Q: What does ML-r2SCAN give for CaAg$_{4}$Al$_{2}$ intermetallic [I4/mmm, tetragonal]?
A: The interband ε2 (0.75 eV) is 43.

Q: What does ML-r2SCAN give for Au$_{8}$In$_{2}$Al$_{9}$Ti$_{4}$Ta$_{6}$ [P$\bar{1}$, triclinic]?
A: The interband ε2 (0.75 eV) is 43.